# ML estimates for possibly hypothetical materials

compound  theory  remark  n-type barrier height [eV]
R-3m HgIn(01-12) on Pnma GeSe(100)  ML-r²SCAN+rVV10 with HSE06 band edges  this method failed a lab check  0.56